Values estimated by a neural network for known or invented materials

At the ML-r2SCAN and r2SCAN+rVV10 level, Li$_2$HgCl$_4$ (lithium mercury chloride) (Pnma) shows an electronic dielectric constant of 3.3.